# Output of a DFT surrogate for possibly hypothetical materials (not simulated directly)

With ML-r²SCAN, we obtain for Ta<sub>4</sub>CrGa [C2/m] a ΔE<sub>f</sub> of 0.0 eV per atom. With ML-r2SCAN with HSE06 band edges, we obtain for Mg vacancy in Mg2Sc2O5 [Cmcm] (in the growth that favours it most) (remark: further charges may be stable) a formation energy (E<sub>F</sub> = E<sub>g</sub>/2) of 0.8 eV. Calculations on Bi<sub>5</sub>Nb<sub>2</sub>O<sub>12</sub> [C2/m] with ML-r²SCAN yield an effective mass of electrons of 3 m₀. Calculations on Ac<sub>2</sub>CoCrO<sub>6</sub> [Fm-3m] with ML-r²SCAN yield a shear modulus of 112 GPa. With ML-r2SCAN with hybrid band edges, we obtain for the GaN–a-NbGaO<sub>4</sub> interface (remark: a learned potential made the glass; this method failed a lab check) a CBO (insulator − the semiconductor) of 1.2 eV. Calculations on NaAgS<sub>2</sub>O<sub>3</sub>·H<sub>2</sub>O [Pc] with ML-r²SCAN yield an estimated bandgap energy of 2.9 eV. Calculations on thulium on the barium site in Ba<sub>4</sub>Nb<sub>2</sub>O<sub>9</sub> [P6<sub>3</sub>/m] with ML-r2SCAN with HSE06 band edges (remark: further charges may be stable; 4f levels left out) yield a (+1/0) CTL above the VBM of 4.1 eV. Calculations on Bi<sub>3</sub>ReO [Pm-3m] with ML-r²SCAN yield a shear modulus of 31 GPa. With ML-r²SCAN, we obtain for Na<sub>3</sub>AsF<sub>12</sub> [P-1] a ΔE<sub>f</sub> of -2.1 eV per atom. With ML-r²SCAN, we obtain for amorphous Al93Y7 oxide (remark: a learned potential made the glass) a low-frequency dielectric constant of 9. Calculations on a (001) slab of Gd(NO<sub>3</sub>)(OLi)<sub>2</sub> [P2<sub>1</sub>] (from the bulk band edges) with ML-HSE yield an E<sub>vac</sub> − E<sub>VBM</sub> of 8.1 eV. Calculations on the Si–a-Nb<sub>0.9</sub>Ta<sub>0.1</sub>O<sub>2.5</sub> interface with ML-r2SCAN with hybrid band edges (remark: a learned potential made the glass; this method failed a lab check) yield a CBO (insulator − the semiconductor) of 0.2 eV. With ML-r²SCAN, we obtain for HfNi<sub>2</sub> [Pmn2<sub>1</sub>] an intrinsic resistivity at 300 K of 40 μΩ-cm. Calculations on In0.1875Al0.125Ga0.6875As/Si0.6875Ge0.28125Sn0.03125 on Si0.1875Ge0.8125(001) with ML-HSE06 + SOC (remark: this method failed a lab check) yield a VBO (first layer − the second layer) of 0.0 eV. With ML-r²SCAN, we obtain for CrAl<sub>2</sub>Ru [Fm-3m] a plasma frequency ω<sub>p</sub> of 4.7 eV. With ML-RPBE, we obtain for a (11-20) slab of Ti<sub>3</sub>TaAl<sub>2</sub> [P-3m1] a RPBE E<sub>ad</sub>(OH) of -2.1 eV. With ML-r2SCAN+rVV10, we obtain for KTlAgSbS4 [I-4] an estimated bandgap energy of 1.4 eV. Calculations on cubic FeSi (100) grown on TiO<sub>2</sub> (100) (P4<sub>2</sub>/mnm) with ML-r2SCAN+rVV10 with HSE06 band edges yield a VBO (film − the substrate) of 2.2 eV. Calculations on La<sub>5</sub>Sc<sub>2</sub>Mg [I4mm] with ML-r²SCAN yield an estimated bandgap energy of 0.0 eV. Calculations on NaYAs<sub>2</sub>O<sub>7</sub> [P2<sub>1</sub>] with ML-HSE yield a high-frequency dielectric constant of 2.7. Calculations on the HfSe homobilayer with ML-r2SCAN+rVV10 (remark: this method failed a lab check) yield an ideal work of separation of 0.52 J m-2. Calculations on BiCu<sub>3</sub>SnS<sub>4</sub> [Pbca] with ML-DD-r2SCANH with spin-orbit coupling yield an estimated bandgap energy of 1.1 eV. Calculations on Pb5SeS4 [I4/m] with ML-r2SCAN+rVV10 yield a shear modulus of 32 GPa. Calculations on a (100) slab of Ni<sub>2</sub>AsTe<sub>4</sub> [C2/m] with ML-r2SCAN+rVV10 yield an electron work function of 4.8 eV. With ML-r²SCAN, we obtain for Ru<sub>2</sub>AuGe [Fm-3m] an intrinsic resistivity at 300 K of 16 μΩ-cm. With ML-r2SCAN, quasi-harmonic to first order, we obtain for ZrZn9Cu5Rh [Pmmn] a r²SCAN orientation-averaged coefficient of linear thermal expansion at room temperature of 16 ppm/K. With ML-r²SCAN, we obtain for Ac<sub>2</sub>Ir<sub>3</sub>Ga<sub>5</sub> [Ibam] a shear modulus of 46 GPa. With ML-r2SCAN+rVV10 with HSE06 band edges, we obtain for R-3m KErS2(10-11) on Pn-3m Cu2O(110) (remark: 4f levels left out) a VBO (film − the substrate) of -1.2 eV. Calculations on amorphous Co73Fe14Ti13 with ML-r²SCAN (remark: a learned potential made the glass; the modulus is about 15% above a fully relaxed glass's) yield an E of 154 GPa. With ML-r2SCAN with HSE06 band edges, we obtain for lithium on the zinc site in CuZn<sub>2</sub>AlSe<sub>4</sub> [I-42m] (in the growth that favours it most) (remark: further charges may be stable) a formation energy (E<sub>F</sub> = E<sub>g</sub>/2) of -0.1 eV. With ML-r²SCAN, we obtain for Be<sub>2</sub>ZnSiNi<sub>12</sub>Ge<sub>2</sub> [F-43m] an intrinsic resistivity at 300 K of 23 μΩ-cm. Calculations on HfMg<sub>3</sub>O<sub>2</sub> [I4mm] with ML-r²SCAN yield a ΔE<sub>f</sub> of -1.8 eV per atom.